{"compound": "Sr3CaPt2O8", "space_group": "P4mm", "method": "ML-r2SCAN+U and HSE06", "magnitude of dh [pC/N]": 0.6}
{"compound": "PuHf14Nb3O37", "space_group": "P-421m", "method": "ML-DFT (r2SCAN)", "V/N [Å³/atom]": 11}
{"compound": "MgZn2WO6", "space_group": "No. 15", "system": "at 300 K", "method": "ML-DFT (r2SCAN)", "volumetric heat capacity at constant volume [MJ/(m³ K)]": 2.7}
{"compound": "orthorhombic RbO(013)/tetragonal HfS2(100) interface, coincidence cell 2", "method": "ML-r2SCAN+rVV10", "shortest distance across the interface [Å]": 3.1}
{"compound": "La3MgLuTe7", "space_group": "P63", "method": "ML-DFT (r2SCAN)", "c-axis hole mass mh,c [m₀]": 0.5}
{"compound": "Ca4RhAg", "space_group": "C2/c", "method": "ML-DFT (r2SCAN)", "CIELAB lightness L*": 81}
{"compound": "cubic PbTiO3(110)/α-MoGe2(100) interface", "method": "ML-r2SCAN+rVV10", "shortest distance across the interface [Å]": 1.9}
{"compound": "InYbI3", "space_group": "Cmcm", "method": "ML-r2SCAN+rVV10", "D_calc [g cm⁻³]": 5.8}